Estimates for ideal, clean interfaces

At the ML-r²SCAN+rVV10 level, BaNb$_{7}$O$_{9}$(001) (P4/mmm) on top of Cr(110) (Im$\bar{3}$m) shows an interfacial work of separation of 1.9 J/m^2.

According to ML-r²SCAN+rVV10, SrPd$_{2}$(111) (Fd$\bar{3}$m) on top of Ti$_{3}$Al(10$\bar{1}$0) (P6$_{3}$/mmc) has an interfacial work of separation of 2.6 J/m^2.